ML-r2SCAN+rVV10 with HSE06 band edges predicts that the inverse perovskite Ti3InN(111)/orthorhombic ZnAs(010) interface, lattice match 2 (remark: this method failed a lab check) has a p-type barrier height of 0.39 eV. ML-r2SCAN+rVV10 predicts that F7 Pd1 V1 [P2_1/c, #14] has a Young's modulus E of 45.4 GPa. ML-r²SCAN predicts that Ge1 Ir3 Mg3 Pd3 Sn2 [F-43m, #216] has a solar-weighted absorptance of an optically thick sample of 39.1 %. ML-r²SCAN gives Ir6 Pt6 Ta1 W1 Zr10 [C2/m, #12] an imaginary part of the dielectric constant due to interband transitions at 1 eV of 37.6.